Surrogate-model predictions

Task: estimate the surrogate r2SCAN+rVV10 result for a film of P4/mmm MnGa(001) on Pm-3m yttrium hexaboride (110).
Answer: work of separation per unit area 3.67 J/m^2

Q: What does surrogate r2SCAN+rVV10 give for a film of Fm-3m calcium oxide (100) on P-3m1 SrMg2Bi2(0001)?
A: The work of separation per unit area is 0.84 J/m^2.

Task: estimate the surrogate r2SCAN+rVV10 result for a film of Fm-3m lanthanum antimonide (100) on Fm-3m strontium sulfide (100) (remark: this method failed a lab check: work of separation).
Answer: work of separation per unit area 0.39 J/m^2

Task: estimate the surrogate r2SCAN+rVV10 result for a film of P63/mcm pentatitanium trisilicide (0001) on Fm-3m platinum(111).
Answer: work of separation per unit area 5.52 J/m^2